These calculated values have been blurred a little, so none is exact

Q: What does approximate HSE06 give for the C_Si-Te_Si complex in silicon?
A: The binding energy for all-neutral constituents is 1.19 eV.

Q: What does approximate HSE06 give for lanthanum on the hafnium site next to niobium at a hafnium site in baddeleyite-type HfO2?
A: The neutral binding energy is 3.45 eV.